Predictions of a model fitted to DFT for real and hypothetical materials

[ML-r²SCAN] ZnFeLi (space group P3m1): plasmonic FOM (−Re ε/Im ε) at 633 nm = 0.27